Estimates, from a fitted model

Columns: ML-estimated forbidden gap [electronvolts]; ML-estimated enthalpy of formation [eV atom⁻¹]
GdHoInCrO6 is 3.0 -3.03
FeGa2.9Al0.1 (P42/mnm) is 0.41 -0.22
MgSiCdS4 is 3.6 -1.08
FeCoH3ClO3 is 3.1 -1.22
TeTl6F4 is 1.8 -1.36
Lu2S2.94O0.06 is 3.1 -2.32
Yb0.29La0.71VO4 is 3.3 -3.21
Cs2SnI5.42Cl0.58 (Fm-3m, no. 225) is 1.3 -1.13
K4O3 (P2_1/m, no. 11) is 2.8 -1.28
Sb1.9Y0.1S3 is 1.6 -0.37
LiTaS3 is 1.1 -1.19
BaSn0.9Fe0.1O3 is 2.8 -2.55
Na0.3Ag0.7F is 3.5 -1.62
Gd0.7Eu0.3H3O3 is 4.5 -2.07
AgAs3O5 is 3.1 -1.15
NdSi66 is 0.8 -0.03
Na0.08K0.92AsSe2 is 1.9 -0.66
RbCu0.2I0.8O3 is 2.5 -1.04
K0.5Rb0.5PbI3 (Pnma, no. 62) is 2.0 -1.02
Al2FeS3.7Se0.3 (Fd-3m, no. 227) is 1.9 -1.13
Sr2SiSe4 is 2.9 -1.61
Sr0.05Pb2.95O4 is 2.2 -1.10
P1.88As0.12S3 is 2.9 -0.25
Ba2CdSeS6 is 2.3 -1.22
BiGeSe3 is 0.66 -0.34
BaHfAg2Se4 is 1.6 -1.16
Sr2B6H4O13 is 6.7 -2.47
CsEu2Sn2Br11 is 2.5 -1.59
MoP2O9 is 2.6 -2.12
PdOS is 1.3 -0.54
Ga0.75Fe0.25SeI is 2.1 -0.63
Ba4.9Ca0.1Ta4O15 is 4.2 -3.32